Estimated by a model fitted to DFT

We ran ML-r2SCAN+rVV10 on a film of HfSi2(010) on Cd(10-10) and found that its W_sep is 2.1 J m-2.
When a film of KDyS2(10-14) on NbRuSb(110) is calculated with ML-r2SCAN+rVV10, the W_sep is 1 J m-2.
We ran ML-r2SCAN+rVV10 on a film of Y2BiO2(101) on Al(110) and found that its W_sep is 1.3 J m-2.
We ran ML-r2SCAN+rVV10 on a film of NbGe2(0001) on NbO(100) and found that its W_sep is 3.7 J m-2.
We ran ML-r2SCAN+rVV10 on a film of Zr(0001) on B13C2(0001) and found that its W_sep is 5 J m-2.
When a film of CoSi2(111) on HoRh(100) is calculated with ML-r2SCAN+rVV10, the W_sep is 4.3 J m-2.
When a film of TiSi(110) on CrSb(0001) is calculated with ML-r2SCAN+rVV10, the W_sep is 2.4 J m-2.
We ran ML-r2SCAN+rVV10 on a film of K(110) on Ho(10-11) and found that its W_sep is 0.7 J m-2.
When Pm-3m LiTl(110) on Pm-3m FeNi3(111) is calculated with ML-r2SCAN+rVV10, the W_sep is 2.3 J m-2.
We ran ML-r2SCAN+rVV10 on a film of Co2FeGa(100) on LaMg2(100) and found that its W_sep is 3 J m-2.
We ran ML-r2SCAN+rVV10 on the NaF(110)/Os(0001) interface (remark: this method failed a lab check: a work of adhesion's change between two substrates) and found that its W_sep is 0.6 J m-2.
When a film of IrGe(001) on Nb6C5(11-1) is calculated with ML-r2SCAN+rVV10, the W_sep is 3.5 J m-2.
We ran ML-r2SCAN+rVV10 on the SrHfO3(001)/Rh(001) interface (remark: this method failed a lab check: a work of adhesion's change between two substrates) and found that its W_sep is 1.7 J m-2.
We ran ML-r2SCAN+rVV10 on a film of Ir(110) on MoSe2(0001) (remark: this method failed a lab check: work of separation) and found that its W_sep is 1.5 J m-2.
When P3121 GeO2(10-10) on Cmcm Ca3VN3(010) is calculated with ML-r2SCAN+rVV10, the W_sep is 2.5 J m-2.
We ran ML-r2SCAN+rVV10 on Cd(0001) on TiSi-ended Ti5Si3(10−11) (Mn5Si3 structure) (remark: this method has passed no lab check, and failed one on pairs that react) and found that its W_sep is 2 J m-2.
When a film of BaTiSi3O9(0001) on rhombohedral MoS2(0001) is calculated with ML-r2SCAN+rVV10, the W_sep is 0.3 J m-2.
When a film of Zr3Te(110) on LaInO3(100) is calculated with ML-r2SCAN+rVV10 (remark: this method failed a lab check: work of separation), the W_sep is 3.7 J m-2.
When Pnma SrZrO3(001) on P4mm PbTiO3(100) is calculated with ML-r2SCAN+rVV10, the W_sep is 2 J m-2.
When a film of SnSe(100) [Pnma] on SrIn2O4(100) is calculated with ML-r2SCAN+rVV10, the W_sep is 1.2 J m-2.
When the Nb-terminated NbB2(0001)/Zn(0001) interface is calculated with ML-r2SCAN+rVV10 (remark: this method has passed no lab check, and failed one on pairs that react), the W_sep is 3.4 J m-2.
When Im-3m Mo(110) on C2/c Lu2SiO5(20-1) is calculated with ML-r2SCAN+rVV10 (remark: this method failed a lab check: work of separation), the W_sep is 1.8 J m-2.
We ran ML-r2SCAN+rVV10 on C2/m Pt3Si(110) on P6/mmm YGa2(0001) and found that its W_sep is 3.9 J m-2.
When Pa-3 RuS2(100) on Pm-3m SrTiO3(110) is calculated with ML-r2SCAN+rVV10, the W_sep is 1.1 J m-2.
We ran ML-r2SCAN+rVV10 on a film of InN(11-20) on ZnAl2Te4(100) and found that its W_sep is 0.5 J m-2.
We ran ML-r2SCAN+rVV10 on a film of SmRh(110) on Sr3GeO(001) (remark: this method failed a lab check: work of separation) and found that its W_sep is 1.3 J m-2.
When a film of AlTi4N3(0001) on tetragonal ZrO2(001) is calculated with ML-r2SCAN+rVV10 (remark: this method failed a lab check: work of separation), the W_sep is 3 J m-2.
We ran ML-r2SCAN+rVV10 on a film of HoTl(100) on GeSb2Te4(0001) (remark: this method failed a lab check: work of separation) and found that its W_sep is 2.2 J m-2.
We ran ML-r2SCAN+rVV10 on P4/mmm CoPt(100) on P63/mmc VP(10-10) and found that its W_sep is 3.3 J m-2.
We ran ML-r2SCAN+rVV10 on a film of LaZn5(10-10) on NiSi2(111) and found that its W_sep is 2.4 J m-2.
We ran ML-r2SCAN+rVV10 on a film of Rh(111) on ZnO2H2(010) (remark: this method failed a lab check: work of separation) and found that its W_sep is 1.6 J m-2.
When a film of BiTi8O7(010) on TiN(100) is calculated with ML-r2SCAN+rVV10, the W_sep is 1.8 J m-2.